Estimated by a model fitted to DFT

## monoclinic HfO2, extra, interstitial Li atom beside Te at an O site
ML-predicted HSE06 results
remark: shallow levels aren't counted
ε(+3/+1) measured down from the conduction band edge: 3.85 eV